Surrogate-model predictions

I4/mmm TiAl3(001) deposited on I4/mmm WSi2(110)
functional: ML-predicted r²SCAN+rVV10
W_sep: 4.03 J/m^2

Pnma HfSi(210) on P4/mbm Hf3Ge2(100)
functional: ML-predicted r²SCAN+rVV10
W_sep: 2.85 J/m^2

P6_3/mmc Tm(0001) deposited on C2/m Ni3Sn4(20-1)
functional: ML-predicted r²SCAN+rVV10
W_sep: 3.17 J/m^2

P4/mbm Nb3Si2(100) deposited on P4_2/mnm MoO2(100)
functional: ML-predicted r²SCAN+rVV10
W_sep: 2.46 J/m^2

Fd-3m Bi2Ru2O7(111) deposited on Cmcm Fe3Al2Si4(001)
functional: ML-predicted r²SCAN+rVV10
W_sep: 3.19 J/m^2

F-43m CdS(110) deposited on R-3c Al2O3(0001)
functional: ML-predicted r²SCAN+rVV10
W_sep: 1 J/m^2

Pnma GaO2H(100) deposited on R3c BiAlO3(11-20)
functional: ML-predicted r²SCAN+rVV10
W_sep: 1.89 J/m^2

P6_3/mmc GaS(0001) deposited on R-3m Sb2Te3(0001)
functional: ML-predicted r²SCAN+rVV10
W_sep: 0.21 J/m^2

I4/mmm WSi2(101) deposited on Pm-3m YPt3(100)
functional: ML-predicted r²SCAN+rVV10
W_sep: 4.47 J/m^2

Co(0001) on Al-ended Nb2AlC(0001) (211 MAX structure)
functional: ML-predicted r²SCAN+rVV10
remark: this method has passed no lab check, and failed one on pairs that react
W_sep: 3.96 J/m^2

P-62m Pd2Si(10-10) on P-3m1 MgO2H2(0001)
functional: ML-predicted r²SCAN+rVV10
remark: this method failed a lab check: work of separation
W_sep: 0.49 J/m^2

P4/mbm Nb3B2(100) deposited on C2 Ni5Ge3(100)
functional: ML-predicted r²SCAN+rVV10
W_sep: 4.42 J/m^2

I4/mmm TiAl3(101) deposited on P6/mmm LaZn5(10-10)
functional: ML-predicted r²SCAN+rVV10
W_sep: 2.76 J/m^2

Pnma Ir2Si(001) on P21212 Pd7Se4(110)
functional: ML-predicted r²SCAN+rVV10
W_sep: 2.93 J/m^2

Pm-3m Ca3PN(110) deposited on I-42d CuGaSe2(110)
functional: ML-predicted r²SCAN+rVV10
W_sep: 1.16 J/m^2

P4_2/mnm RuO2(100) deposited on Pnma Ir2Si(010)
functional: ML-predicted r²SCAN+rVV10
W_sep: 2.76 J/m^2